Machine-learning estimates (not simulated directly):

crystal  symmetry  system  theory  remark  result
Cmcm FeAl6(001) on F-43m BeSe(110)  -  -  ML-r2SCAN+rVV10  this method failed a lab check  work of separation 0.70 J/m^2
orthorhombic Y2Ag3Au2(110)  Cmmm, orthorhombic  -  ML-r2SCAN  -  surface energy per unit area 1.10 J/m^2
FeTiO2  R-3m  (0001) surface  ML-r2SCAN  -  work function φ 3.93 eV
ZnO(10-10) covered by W  -  -  ML-r2SCAN with HSE06 band edges  this method failed a lab check  φ_Bn -0.10 eV
orthorhombic ordered HgSe0.2S0.8  Pmmn, orthorhombic  point defect S_i, Δμ at the growth limit of lowest defect ΔH_f  ML-r2SCAN with HSE06 band edges  further charges may be stable  formation energy with the Fermi level at midgap 0.73 eV
orthorhombic Ti5SiSb3  Cmcm, orthorhombic  -  ML-HSE06 with spin-orbit coupling  -  predicted E_g 0.00 eV
non-crystalline Se-Si-S (36 at.% Si and 16 at.% S, balance Se)  -  -  ML-r2SCAN+rVV10  a learned potential made the glass  density 2.90 g cm⁻³
β-Ga2O3/β-Al0.75In0.5Ga0.75O3 interface (substrate: β-Al1.5Ga0.5O3(010))  -  -  an ML model of a dielectric-dependent hybrid + spin-orbit coupling  this method failed a lab check  conduction band offset (second layer relative to the first layer) -0.15 eV
Mo3Si(110)/Cu2CdGeTe4(110) contact  -  -  ML-r2SCAN+rVV10 with HSE06 band edges  this method failed a lab check  φ_Bn 0.26 eV
Mg4As6N12S  I-43m  -  ML-r2SCAN, quasi-harmonic to first order  -  mean linear thermal expansion coefficient at 300 K from r2SCAN 2.7 ppm/K
cubic ZnNp8O14  F-43m, cubic  -  ML-HSE06  -  predicted E_g 1.23 eV
orthorhombic K2Y4ZrW2O16  Pnnm, orthorhombic  -  ML-r2SCAN  -  ΔH_f -3.04 eV per atom
rhombohedral Ba2RhAg  R3m, rhombohedral  -  ML-r2SCAN  -  direction-averaged coefficient of linear thermal expansion (CLTE) at 300 K 16.2 ppm/K
hexagonal ScNb4S8(0001)  P63/mmc, hexagonal  -  an ML model of the study of adsorption in HSE06 (starting from r2SCAN+rVV10's structures)  -  adsorption energy E_ads of O at the HSE06 level 0.10 eV
CdSc2O4  Fd-3m  -  ML-r2SCAN  -  effective mass of electrons 0.45 m_e
non-crystalline ZrYON (20.5 at.% Zr, 17.4 at.% Y, 52.2 at.% O and 9.9 at.% N)  -  -  ML-r2SCAN+rVV10  a learned potential made the glass  density 5.31 g cm⁻³